Estimated by a model fitted to DFT

We ran ML-r2SCAN+rVV10 on tetragonal NbP(101) with a hexagonal Ho(10-11) overlayer and found that its work of separation is 3.99 J/m².